Estimates, from a fitted model

# ML-estimated polycrystalline Young's modulus [GPa]; ML-estimated thermal conductivity [W m⁻¹ K⁻¹]; ML-estimated volume per atom [Å³]; ML-estimated Debye temperature [K]; ML-estimated formation enthalpy per atom [eV per atom]
ZnBiSeO | 70, 1.20, 19.41, 213, -0.94
P₃Ru₁₀Sn | 240, 5.4, 13.91, 336, -0.30
GeTa₂ | 270, 13.6, 16.66, 345, -0.38
Na₂.₈Li₀.₂Sb (P6₃/mmc, #194) | 33, 1.49, 28.5, 261, -0.55
Fe5Si | 210, 22.6, 11.43, 440, -0.17
Al₀.₆Co₀.₄ | 220, 28.9, 13.11, 602, -0.47
BHIN | 22, 3.21, 19.14, 183, -0.67
Al1.4Ti0.6Ce2B3 | 190, 8.2, 15.79, 438, -0.65